* Cu6Hg3As4S12 in R3, rhombohedral, point defect O_As: ML-r2SCAN with HSE06 band edges (remark: further charges may be stable) transition level above valence band (0/-1) 0.41 eV
* PuMg2Zn3BN6 in P4mm, tetragonal, point defect Mg_Pu: ML-HSE06 hybrid DFT (remark: further charges may be stable) transition level above valence band (0/-1) 0.19 eV
* GeSiS4 in I-4, tetragonal, point defect Al_Ge: ML-r2SCAN with HSE06 band edges (remark: further charges may be stable) transition level above valence band (0/-1) 0.93 eV
* La3BP4 in I-42m, tetragonal, point defect O_P: ML-HSE06 hybrid DFT (remark: further charges may be stable) transition level above valence band (0/-1) 0.71 eV
* Ba2HgSe2 in Ibca, orthorhombic, point defect W_Hg: ML-DD-RSH-CAM (remark: further charges may be stable) transition level above valence band (0/-1) 2.29 eV
* CsLaGa4S8 in Fddd, orthorhombic, point defect v_S: ML-r2SCAN with HSE06 band edges (remark: further charges may be stable) transition level above valence band (0/-1) 3.01 eV
* YF3 in Pnma, orthorhombic, point defect Mg_Y: ML-r2SCAN with HSE06 band edges (remark: further charges may be stable) transition level above valence band (0/-1) 2.64 eV
* Ag2CdGeSe4 in I-4, Ge vacancy: ML-r2SCAN with HSE06 band edges (remark: further charges may be stable) transition level above valence band (0/-1) 0.98 eV
* CoAlCl4 in P-42c, tetragonal, vanadium atom occupying a Co lattice site: ML-r2SCAN with HSE06 band edges (remark: further charges may be stable) transition level above valence band (0/-1) 3.87 eV
* Ag10Si4O13 in P-1, triclinic, point defect Al_Si: ML-HSE06 hybrid DFT (remark: further charges may be stable) transition level above valence band (0/-1) 0.46 eV
* TbBi2O4Br in P4/mmm, tetragonal, point defect Pb_Bi: ML-DD-RSH-CAM (remark: further charges may be stable; 4f levels left out) transition level above valence band (0/-1) 0.82 eV
* Ca2Dy3Nb3O12 in P21, interstitial Nb: ML-r2SCAN with HSE06 band edges (remark: further charges may be stable; 4f levels left out) transition level above valence band (0/-1) 1.34 eV
* SrSnTeO6 in P312, trigonal, point defect N_Te: ML-HSE06 hybrid DFT (remark: further charges may be stable) transition level above valence band (0/-1) 2.34 eV
* Al4TiO8 in C2/m, V on Ti's site: ML-r2SCAN with HSE06 band edges (remark: further charges may be stable) transition level above valence band (0/-1) 3.33 eV
* Li4ScF7 in F-43m, cubic, point defect F_i: ML-r2SCAN+rVV10 with HSE06 band edges (remark: further charges may be stable) transition level above valence band (0/-1) 2.75 eV
* Ca5As3F in I4/mcm, tetragonal, point defect F_i: ML-r2SCAN+rVV10 with HSE06 band edges (remark: further charges may be stable) transition level above valence band (0/-1) 0.15 eV
* Ge4Si in P41212, Si vacancy: ML-HSE06 hybrid DFT (remark: further charges may be stable) transition level above valence band (0/-1) 0.38 eV
* AgMgGdTe3 in Cm, monoclinic, point defect v_Ag: ML-HSE06 hybrid DFT (remark: further charges may be stable) transition level above valence band (0/-1) 0.03 eV
* Ga4SiO8 in C2/m, monoclinic, point defect Zn_Ga: ML-r2SCAN with HSE06 band edges (remark: further charges may be stable) transition level above valence band (0/-1) 1.46 eV
* Sc3B5O12 in Pmna, orthorhombic, point defect Al_Sc: ML-HSE06 hybrid DFT (remark: further charges may be stable) transition level above valence band (0/-1) 5.50 eV
* KCeAuSe3 in Cmcm, orthorhombic, point defect O_Se: ML-r2SCAN+rVV10 with HSE06 band edges (remark: further charges may be stable) transition level above valence band (0/-1) 1.41 eV
* RaSnSi3O9 in P-6c2, Sn on Si's site: ML-r2SCAN with HSE06 band edges (remark: further charges may be stable) transition level above valence band (0/-1) 5.01 eV
* beta-TeO3, point defect N_Te: ML-r2SCAN with HSE06 band edges (remark: further charges may be stable) transition level above valence band (0/-1) 2.01 eV
* BiGa2S4 in P4/nnc, tetragonal, point defect P_S: ML-HSE06 hybrid DFT (remark: further charges may be stable) transition level above valence band (0/-1) 0.84 eV